Machine-learning estimates, not calculations

- orthorhombic ZnSb (001) covered by orthorhombic Cu2SnTe3 (101): ML-estimated r²SCAN+rVV10 (remark: this method failed a lab check: work of separation) ideal work of separation (W_sep) 0.7 J/m^2
- orthorhombic OsP2 (001) covered by hexagonal AlN (10-10): ML-estimated r²SCAN+rVV10 ideal work of separation (W_sep) 2.9 J/m^2
- P-4m2 InGaP2(112) [zincblende (110)] on Pm-3m CsPbBr3(110): ML-estimated r²SCAN+rVV10 ideal work of separation (W_sep) 0.48 J/m^2
- Mg (0001) coating on V2O5 (001): ML-estimated r²SCAN+rVV10 (remark: this method failed a lab check: a work of adhesion's change between two substrates) separation work 2.73 J/m^2
- monoclinic TaSb2 (10-1) covered by α-Co2Si (001): ML-estimated r²SCAN+rVV10 ideal work of separation (W_sep) 2.62 J/m^2
- antifluorite Na2O (111) covered by cubic MgPd (111): ML-estimated r²SCAN+rVV10 (remark: this method failed a lab check: work of separation) ideal work of separation (W_sep) 1.02 J/m^2
- hexagonal Ru (0001) covered by tetragonal Pt3Ge (211): ML-estimated r²SCAN+rVV10 ideal work of separation (W_sep) 4.06 J/m^2
- cubic PbTe (100) covered by tetragonal VNi3 (101): ML-estimated r²SCAN+rVV10 (remark: this method failed a lab check: work of separation) ideal work of separation (W_sep) 2.56 J/m^2